About these data: all values are estimated by a machine-learned model of the named method and are neither calculated nor measured. Some random noise has been added.

The ML-HSE06 number for the neutral-pair binding energy of the Ru-on-Y substitution in the first coordination shell of interstitial Na in bixbyite Y2O3 is about 0.6 eV.
In the ML-HSE06 description of a dopant-vacancy complex of composition BeTe3V in germanium (remark: all defects neutral), the total cluster binding energy is about 7.8 eV.
Applied to the W_i defect as a nearest neighbour of a single O atom replacing Te in zinc-blende CdTe, ML-HSE06 gives the neutral complex binding energy as about 2.3 eV.
System: the Ir(111)/antifluorite-type Na2O(111) interface with 0.44 ML of F (remark: this method failed a lab check: a work of adhesion's change between two substrates); functional: ML-r2SCAN+rVV10; impurity-modified work of separation: 0.9 J/m2.
Within ML-HSE06, the defect-pair binding energy for the product of the Ru interstitial falling into the Ca monovacancy in CaF2 (Fm-3m) (remark: all defects neutral) comes to 10.2 eV.
The ML-HSE06 result for the pair binding energy of the 1NN complex of a single Br atom replacing Ge with the N interstitial in germanium (remark: all defects neutral) is about 1.66 eV.
Note that the ML-r2SCAN best-site segregation energy (interface minus semiconductor interior) for substitutional B on the Si site sitting between the ZrCr2 film and the Si(001) surface (remark: an idealized interface) is about -1.08 eV.
The entry for the nearest-neighbour configuration of a single Sc interstitial and the Fe_i defect in SiGe records the ML-HSE06 neutral-pair binding energy (positive when the pair is more stable than its separate neutral parts) as 1.63 eV.
This section concerns Se occupying one Si site in the interfacial region of ScSi/SiGe(001) (remark: an idealized interface), whose interfacial segregation energy in ML-r2SCAN is about -3.1 eV.
System: the Ag(111)/Mo5Si3(101) (W5Si3 structure) interface after the addition of 2.9e14 Mg atoms per square centimetre (remark: not checked against measurements); functional: ML-r2SCAN; relaxed separation energy per unit area: 2.0 J/m2.
For the pair binding energy for Li occupying one Si site next to the C monovacancy in 3C-SiC (remark: all defects neutral), the ML-HSE06 value is 4.5 eV.
The impurity-modified work of separation obtained with ML-r2SCAN for Pt(001) on rutile-type RuO2(101) with 8.2e14 atoms/cm² of F trapped beneath the film (remark: not checked against measurements) is 1.50 J/m2.
For substitutional Na on the Ge site with substitutional Na on the Ge site as its nearest neighbour in germanium, we find the ML-HSE06 binding energy (drop in energy from two distant neutral defects to one neutral pair) to be 2.7 eV.
For the neutral complex binding energy for the nearest-neighbour configuration of one P atom in place of a host Ca atom and a vacancy on the Ca sublattice in CaF2, the ML-HSE06 value is 6.4 eV.
ML-r2SCAN | As on a host lattice site at an interface site in the Ta2AlC/Si(001) stack (remark: an idealized interface) | dopant segregation energy | -0.90 eV
For Mg occupying one Si site at the interface that SiGe(110) forms with Tl (remark: an idealized interface), the segregation energy (negative when the best interface site is more stable than a site inside the semiconductor) expected from ML-r2SCAN is -1.3 eV.
Density functional theory with ML-r2SCAN+rVV10 puts the work of adhesion (energy per area to part the interface into relaxed surfaces, leaving the impurity where the energy is lower) for the Ir(111)-on-ReB2(10-10) (rhenium diboride structure) interface carrying a sheet density of 5.8e14 Cl atoms per cm² (remark: this method has passed no lab check, and failed one on pairs that react) at 0.4 J/m2.
Next is Sn(100) on rock salt-type VC(001) with F at a dose of 1.0e15 cm^-2 trapped beneath the film (remark: this method has passed no lab check, and failed one on pairs that react), where ML-r2SCAN+rVV10 puts the relaxed film-substrate work of separation at 1.2 J/m2.
